Learned estimates of DFT results for real and hypothetical materials (not first-principles results)

[ML-r2SCAN and HSE06] GdMoO4Br (space group No. 12): reflectance below the gap = 0.09
[ML-HSE06] As4Ru2O11 (space group P-1): reflectance below the gap = 0.13
[ML-r2SCAN] Hf7ZrO16 (space group No. 62): reflectance below the gap = 0.14
[ML-HSE06] Sc2SeS2 (space group No. 12): reflectance below the gap = 0.20
[ML-r2SCAN+U and HSE06] Zn2NiTeO6 (space group C2/c): reflectance below the gap = 0.11
[ML-HSE06] Ge5MnO6 (space group No. 12): reflectance below the gap = 0.16
[ML-HSE06] YZr3Ga4N9 (space group No. 215): reflectance below the gap = 0.19
[ML-r2SCAN and r2SCAN+rVV10] LiCl (space group P63mc): reflectance below the gap = 0.047
[ML-HSE06] Na3BN2 (space group P42/mnm): reflectance below the gap = 0.07
[ML-r2SCAN] La7InTe4Se4F8 (space group No. 1): reflectance below the gap = 0.19
[ML-HSE06] Al9CrO12(GaO3)2 (space group P1): reflectance below the gap = 0.08
[ML-r2SCAN] Sr3Bi5P2IO16 (space group No. 2): reflectance below the gap = 0.12
[ML-HSE06] CdZnSeS (space group Pna21): reflectance below the gap = 0.16
[ML-HSE06] MgGa2Te4 (space group No. 7): reflectance below the gap = 0.21
[ML-r2SCAN and r2SCAN+rVV10] Ba10CaAg2Sb6P5 (space group P-1): reflectance below the gap = 0.28
[ML-HSE06] TlH2AsO3 (space group No. 33): reflectance below the gap = 0.08